{"formula": "K2SbF5", "sg": "P2_12_12_1, orthorhombic", "xc": "ML-DFT (r2SCAN)", "reflectance in the transparent region below the gap": 0.0400}
{"formula": "Sr3AsSb", "sg": "Pm-3m, cubic", "xc": "ML-hybrid DFT (HSE06)", "reflectance in the transparent region below the gap": 0.254}
{"formula": "Ba2MnTe3", "sg": "Pnma, orthorhombic", "xc": "ML-DFT (r2SCAN)", "reflectance in the transparent region below the gap": 0.185}
{"formula": "MgNi3V2O8(OH)2", "sg": "P2_1/c, monoclinic", "xc": "ML-hybrid DFT (HSE06)", "reflectance in the transparent region below the gap": 0.103}
{"formula": "CaTi11O20", "sg": "Cm, monoclinic", "xc": "ML-hybrid DFT (HSE06)", "reflectance in the transparent region below the gap": 0.169}
{"formula": "BaWTeO5Cl2", "sg": "P2_1/c, monoclinic", "xc": "ML-hybrid DFT (HSE06)", "reflectance in the transparent region below the gap": 0.103}
{"formula": "BaTa2N4", "sg": "Cc, monoclinic", "xc": "ML-hybrid DFT (HSE06)", "reflectance in the transparent region below the gap": 0.136}
{"formula": "SrNa2SiSeS3", "sg": "P1, triclinic", "xc": "ML-DFT (r2SCAN)", "reflectance in the transparent region below the gap": 0.113}